1. Y3Ni4Si4 (space group Immm): ML-r2SCAN fraction of daylight transmitted by a 10-nm-thick film 37.4 %
2. Ca6AuZn5 (space group Cmmm): ML-r2SCAN fraction of daylight transmitted by a 10-nm-thick film 49.2 %
3. MgTi4MnAg2N2 (space group P-1): ML-r2SCAN fraction of daylight transmitted by a 10-nm-thick film 25.4 %
4. YZrAl2 (space group P4/mmm): ML-r2SCAN fraction of daylight transmitted by a 10-nm-thick film 22.1 %
5. Sc6PdIn5 (space group Immm): ML-r2SCAN fraction of daylight transmitted by a 10-nm-thick film 27.9 %
6. InGe3 (space group I4/mmm): ML-r2SCAN fraction of daylight transmitted by a 10-nm-thick film 8.60 %
7. Rh2MgMo2 (space group R-3m): ML-r2SCAN fraction of daylight transmitted by a 10-nm-thick film 12.1 %
8. HfNiGaC (space group P-3m1): ML-r2SCAN fraction of daylight transmitted by a 10-nm-thick film 26.8 %